Surrogate-model predictions for possibly hypothetical materials (not simulated directly)

We ran ML-DFT-r2SCAN on CaZrAs2 in R-3m and found that its ωp is 2.18 eV. We ran ML-DFT-r2SCAN on rhombohedral CrIrF6 in R-3, #148 and found that its E_form is -2.28 eV/atom. When the hexagonal ZnSe (10-10) surface in P63mc, #186 (from the bulk band edges) is calculated with ML-DFT-HSE06, the ionisation energy is 6.37 eV. When Ba2MnPuS5 in P21/c is calculated with ML-r2SCAN+rVV10, the predicted band gap is 0.51 eV. When hexagonal Cr6Pd2Si in P-62m, #189 is calculated with ML-DFT-r2SCAN, the predicted band gap is 0.00 eV. We ran ML-r2SCAN with HSE06 band edges on the V3B2/InAlP2(001) interface (remark: this method failed a lab check) and found that its Schottky barrier Φn is 1.02 eV. When trigonal GeAs4Se7 in P-3m1, #164 is calculated with ML-DFT-HSE06, the predicted band gap is 0.72 eV. We ran an ML model of the study of adsorption in HSE06 (starting from r2SCAN's structures) on the triclinic C18H11BF5NO (201) surface in P-1, #2 and found that its HSE06 adsorption energy of COOH is -0.11 eV. We ran ML-r2SCAN with HSE06 band edges on a P interstitial defect in wurtzite-stannite Cu2ZnSnS4 (in the growth environment that most promotes this defect) (remark: further charges may be stable) and found that its formation energy (EF = Eg/2) is 3.00 eV. When amorphous Ag9S91 is calculated with ML-r2SCAN+rVV10 (remark: a learned potential made the glass), the mass per unit volume is 2.69 g cm⁻³. When Fd-3m Y2Ti2O7(110) on I-4 ZnGa2S4(100) is calculated with ML-r2SCAN+rVV10 with HSE06 band edges, the VBM of Y2Ti2O7 relative to ZnGa2S4 is 0.35 eV. When triclinic EuFe(SeO4)2 in P-1, #2 is calculated with ML-DFT-HSE06, the predicted band gap is 0.90 eV. When tetragonal Y10Ti5Ge5Sb3As2 in I-4m2, #119 is calculated with ML-DFT-r2SCAN, the E_form is -1.06 eV/atom. When R-3c Ti2O3(0001) on Fm-3m Cs2ZrCl6(111) is calculated with ML-r2SCAN+rVV10 (remark: this method failed a lab check), the work of separation W_sep is 0.68 J m⁻². When amorphous Al-Si-La-O (cation ratio Al:Si:La = 54:41:5) is calculated with an ML model of a learned potential, the density (d) is 2.78 g cm⁻³. We ran ML-r2SCAN+rVV10 on the tetragonal Cs3In2I7 (001) surface in I4/mmm, #139 and found that its surface energy γ is 0.16 J m⁻². When the (0001) surface of PdAl in R-3m is calculated with ML-DFT-r2SCAN, the DFT-r2SCAN COOH adsorption energy is -1.04 eV. We ran ML-r2SCAN+rVV10 on the interface between Cd(0001) and Zr-terminated ZrB2(0001) (remark: this method failed a lab check) and found that its work of separation W_sep is 2.82 J m⁻². When the orthorhombic La3CuO2Te3 (101) surface in Pnma, #62 (from the bulk band edges) is calculated with ML-DFT-HSE06, the ionisation energy is 4.48 eV. We ran ML-DFT-r2SCAN on the (102) surface of Na2DyReO6 in P21/c (from the bulk band edges) (remark: 4f levels left out) and found that its ionisation energy is 6.51 eV. We ran ML-r2SCAN with HSE06 band edges on the ZrGa/Ge(100) interface (remark: this method failed a lab check) and found that its Schottky barrier Φn is 0.47 eV. We ran ML-r2SCAN+rVV10 on triclinic B7H7Sn2FO8S in P-1, #2 and found that its E_form is -1.46 eV/atom. We ran ML-r2SCAN+rVV10 with HSE06 band edges on the interface between K(110) and CeO2(111) and found that its Schottky barrier Φn is 0.67 eV. We ran ML-DFT-r2SCAN on triclinic GeAs3O9 in P-1, #2 (temp. 300 K) and found that its isotopically pure lattice thermal conductivity is 3.5 W m-1 K-1.